These notes report only estimates from a machine-learned model of what the named methods would give, not calculations or measurements. Some random noise has been added.

Note that the ML-HSE06 total complex binding energy (summed formation energies of the neutral constituents minus that of the neutral cluster) for a vacancy whose nearest neighbours include one Se and two N in silicon is 7.8 eV.
ML-HSE06 predicts the full dissociation energy (cost of separating the cluster into a vacancy and individual dopants, all neutral) for a vacancy decorated with three Se and one Te on adjacent substitutional sites in Si (Fd-3m) to be 10.68 eV.
The association energy (energy released on pairing, with all species neutral) obtained with ML-HSE06 for the 1NN complex of Ti substituting for Si with the Bi-on-Si substitution in Si is 1.6 eV.
Note that the ML-HSE06 capture energy (drop in energy on adding one neutral interstitial to the neutral cluster) for an extra Zr atom between lattice sites held at a dopant-vacancy complex of composition C4V in silicon is 4.9 eV.
The ML-HSE06 interstitial binding energy (relative to the existing neutral cluster and a distant neutral interstitial, positive if bound) for the complex formed when C at an interstitial site joins the vacancy-dopant cluster Mg3V in Si (Fd-3m) is 2.42 eV.
For the pair binding energy (neutral charge states, negative if unbound) for Zr at an interstitial site and interstitial vanadium side by side in Ge, the ML-HSE06 value is 1.7 eV.
With the ML-HSE06 functional, the binding energy (energy released when two neutral defects form a neutral pair) for the B_i defect adjacent to the La_Si substitutional defect in SiGe works out to 3.1 eV.
If you need the trap binding energy (last interstitial only, all species neutral, positive if trapped) for Ge (Fd-3m) containing the O interstitial attached to a vacancy with two N on neighbouring lattice sites, ML-HSE06 gives about 1.68 eV.
With ML-HSE06, the binding energy of the added interstitial for the Mn interstitial held at a dopant-vacancy complex of composition Sb3V in silicon (remark: all defects neutral) is 2.1 eV.
Within ML-HSE06, the binding energy (separated minus paired, all defects neutral) for a defect pair in Si with a substitutional Re atom next to an extra Fe atom between lattice sites comes to 1.76 eV.
